Output of a DFT surrogate for real and hypothetical materials (not simulated directly).

Sr2AuGa3 (P3m1, #156) by ML-r²SCAN -> average interband ε₂ between 800 and 2500 nm 22.2
KBi(SO4)I2 (P-4) by ML-r²SCAN -> maximum energy harvesting figure of merit 0.57 GPa